Estimates from a network trained on simulations for materials that may not exist.

With ML-r2SCAN+U and HSE06, we obtain for cesium titanium fluoride (CsTi2F7) in P2/m, #10 an ε(0) of 8.7.